## Al0.8125Ga0.1875As/GaAs0.5625P0.375Sb0.0625 on GaAs(001)
ML-HSE06 + spin-orbit coupling results
remark: this method failed a lab check
E_c(GaAs0.5625P0.375Sb0.0625) - E_c(Al0.8125Ga0.1875As): 0.0 eV

## MgCdBiSb3 (P1), Mg on Cd's site
ML-HSE06 results
remark: further charges may be stable
(+/0) thermodynamic transition level above the valence band edge: 0.0 eV

## NaCaSb (F-43m, No. 216), (100) face
ML-r²SCAN results
ionization potential: 3.7 eV

## Mg3FeInN4 (P21/c, No. 14), (010) face
ML-r²SCAN results
γ_surf: 1.3 J m-2

## Cd31Be7Ga2S40 (P1), interstitial Cd
ML-r2SCAN+rVV10 with HSE06 band edges results
remark: further charges may be stable
(+/0) thermodynamic transition level above the valence band edge: 1.3 eV

## β-Al1.25In0.25Ga0.5O3/β-Al0.25Ga1.75O3 on β-Al1.25In0.5Ga0.25O3(−201)
an ML model of a dielectric-dependent hybrid + spin-orbit coupling results
remark: this method failed a lab check
E_v(β-Al1.25In0.25Ga0.5O3) - E_v(β-Al0.25Ga1.75O3): -0.1 eV

## Au in Al at 450 K
ML-r²SCAN results
grain-boundary segregation free energy ΔG_seg: -0.5 eV

## β-Al1.5Ga0.5O3/β-AlIn0.5Ga0.5O3 on β-Ga2O3(−201)
an ML model of a dielectric-dependent hybrid + spin-orbit coupling results
remark: this method failed a lab check
E_v(β-Al1.5Ga0.5O3) - E_v(β-AlIn0.5Ga0.5O3): -0.6 eV

## 1L-BiOBr/Bi (01-12) interface
ML-r2SCAN+rVV10 results
unrelaxed work of adhesion: 0.3 J m-2

## LaAu4Sn12 (Im-3, No. 204), neutral Va_Sn, Sn-rich limit
ML-r²SCAN results
energy of formation: 1.1 eV

## interface between BeHf and ZrO2
ML-r²SCAN results
remark: a learned potential made the glass
unrelaxed W_sep: 4.3 J m-2

## monolayer GaS on Os(0001)
ML-r2SCAN+rVV10 results
unrelaxed work of adhesion: 1.0 J m-2

## amorphous Sr42Si40Ta18 oxynitride with 23% N
ML-r²SCAN results
remark: a learned potential made the glass
energy of formation per atom: -2.7 eV per atom

## Ba7CrBi2O2 (I4/mmm, No. 139)
ML-r2SCAN+rVV10 results
estimated electronic band gap: 0.0 eV

## PdCu3 deposited on ZnSe (110)
ML-r²SCAN results
energy per unit interface area: 1.1 J m-2

## ordered Cd0.25Zn0.75S (I-42m, No. 121), S_Zn
ML-HSE06 results
remark: further charges may be stable
(0/−) thermodynamic transition level above the valence band edge: 1.9 eV

## junction between Al0.8125Ga0.1875As0.25Sb0.75 and AlGaSb (43.75% Al), pseudomorphic on GaSb(110)
ML-HSE06 + spin-orbit coupling results
remark: this method failed a lab check
E_c(Al0.4375Ga0.5625Sb) - E_c(Al0.8125Ga0.1875As0.25Sb0.75): 0.0 eV

## (BF3)(AsF3) (P1, No. 1)
ML-r2SCAN+rVV10 results
shear modulus: 6 GPa

## AgIn5Se8 (P-42m, No. 111), Sr_Ag
ML-r2SCAN+rVV10 with HSE06 band edges results
remark: further charges may be stable
(+/0) thermodynamic transition level above the valence band edge: 1.2 eV

## junction between LaSc0.25Lu0.75O3 and SrHfO3, pseudomorphic on Sr0.5Pb0.5Hf0.75Sn0.25O3(001)
an ML model of a dielectric-dependent hybrid + spin-orbit coupling results
remark: this method failed a lab check
E_c(SrHfO3) - E_c(LaSc0.25Lu0.75O3): -0.9 eV

## Rb2AgCaF5 (Cmc21)
ML-r2SCAN+rVV10 results
effective mass of electrons: 0.7 mₑ

## MnSc (P21/c, No. 14)
ML-r²SCAN results
E_f: -0.1 eV per atom

## Hf5Ga6 (Cmmm)
ML-r²SCAN results
Drude plasma energy ħΩ_p: 3.7 eV

## rhombohedral ZrCl2 (0001) on tetragonal CdZnTe2 (001) [zincblende (100)], lattice match 2
ML-r2SCAN+rVV10 with HSE06 band edges results
E_v(ZrCl2) - E_v(CdZnTe2): 0.4 eV